# Machine-learning estimates for possibly hypothetical materials (not first-principles results)

Task: estimate the ML-r²SCAN result for WPt₄Cu in Pmmm.
Answer: mean imaginary part of the interband dielectric function from 800 to 2500 nm 50.7